Machine-learning estimates, not calculations

- ZrC(100) grown on MgCO3(10-14): ML-estimated r2SCAN+rVV10 (remark: this method failed a lab check: work of separation) separation work 0.53 J m-2
- NiGe(001) grown on TiSi2(021) (Cmcm): ML-estimated r2SCAN+rVV10 separation work 2.7 J m-2
- P63/mmc Ho(0001) on Fm-3m La(100): ML-estimated r2SCAN+rVV10 separation work 1.97 J m-2
- ZrGe2(010) grown on LaCuOS(101): ML-estimated r2SCAN+rVV10 (remark: this method failed a lab check: work of separation) separation work 1.76 J m-2
- Nb(110)/Sr2TiO4(001) interface: ML-estimated r2SCAN+rVV10 (remark: this method failed a lab check: a work of adhesion's change between two substrates) ideal work of separation (W_sep) 1.38 J m-2
- La10Si8O3(10-10) grown on BeO(11-20): ML-estimated r2SCAN+rVV10 (remark: this method failed a lab check: work of separation) separation work 0.76 J m-2
- VNi3(001) grown on TaN(10-10) (P-6m2): ML-estimated r2SCAN+rVV10 separation work 3.78 J m-2
- C2/m CuNbO3(110) on I4/mmm SnF4(001): ML-estimated r2SCAN+rVV10 separation work 0.45 J m-2
- P-6m2 WC(10-10) on Pm-3n Nb3Pt(110): ML-estimated r2SCAN+rVV10 separation work 5.51 J m-2
- ferroelectric orthorhombic ZrO2(110) grown on tetragonal BaTiO3(100): ML-estimated r2SCAN+rVV10 separation work 1.93 J m-2
- NbIr(101) grown on TaB(010): ML-estimated r2SCAN+rVV10 separation work 5.21 J m-2
- P63/mcm Sc5Ge3(10-10) on P4/nmm LaOCl(001): ML-estimated r2SCAN+rVV10 (remark: this method failed a lab check: work of separation) separation work 0.8 J m-2
- PrMg(111) grown on tetragonal MoO2(101): ML-estimated r2SCAN+rVV10 separation work 3.36 J m-2
- LaBO3(101) grown on 4H SiC(11-20): ML-estimated r2SCAN+rVV10 separation work 1.09 J m-2
- Be(0001) on TaN(110) (rock salt structure): ML-estimated r2SCAN+rVV10 (remark: this method has passed no lab check, and failed one on pairs that react) ideal work of separation (W_sep) 3.25 J m-2
- WSi2(001) grown on In2Ge2O7(010): ML-estimated r2SCAN+rVV10 (remark: this method failed a lab check: work of separation) separation work 2.56 J m-2
- LaCu2(0001) grown on ThN(111): ML-estimated r2SCAN+rVV10 separation work 2.84 J m-2
- Nb(110) grown on Pt3Si(110): ML-estimated r2SCAN+rVV10 separation work 4.83 J m-2
- TiAl(101)/CaMoO4(112) interface: ML-estimated r2SCAN+rVV10 (remark: this method failed a lab check: a work of adhesion's change between two substrates) ideal work of separation (W_sep) 1.75 J m-2
- MgPd(111) grown on SnS(100): ML-estimated r2SCAN+rVV10 (remark: this method failed a lab check: work of separation) separation work 1.42 J m-2
- Mo3Ge(100) grown on TaAs2(20-1): ML-estimated r2SCAN+rVV10 separation work 3.16 J m-2
- Pd20Te7(01-12) grown on Ge(100): ML-estimated r2SCAN+rVV10 (remark: this method failed a lab check: work of separation) separation work 2.04 J m-2
- Zr5Al3C(10-11) grown on Y4C5(010): ML-estimated r2SCAN+rVV10 separation work 3.04 J m-2
- NdCd(110) grown on Y2BiO2(103): ML-estimated r2SCAN+rVV10 separation work 1.42 J m-2
- Ta2Te3(20-1) grown on BaTe(100): ML-estimated r2SCAN+rVV10 (remark: this method failed a lab check: work of separation) separation work 0.37 J m-2
- Ti8Se3(20-1) grown on PtSn(10-10): ML-estimated r2SCAN+rVV10 separation work 3.4 J m-2
- MgAu(111) grown on Li3Sb(111): ML-estimated r2SCAN+rVV10 (remark: this method failed a lab check: work of separation) separation work 1.37 J m-2
- Cu3PSe4(110) grown on Cu2HgSiS4(110): ML-estimated r2SCAN+rVV10 separation work 0.74 J m-2
- Pmna PdP2O6(010) on I4/mmm Ba2ZrO4(001): ML-estimated r2SCAN+rVV10 separation work 0.69 J m-2
- I4/mmm In(110) on P3121 BaZnO2(01-12): ML-estimated r2SCAN+rVV10 (remark: this method failed a lab check: work of separation) separation work 0.89 J m-2
- MoC(10-11) grown on Sb(0001): ML-estimated r2SCAN+rVV10 separation work 1.67 J m-2
- Pnma Sr3SiO(010) on C2221 Y3TaO7(010): ML-estimated r2SCAN+rVV10 separation work 1.3 J m-2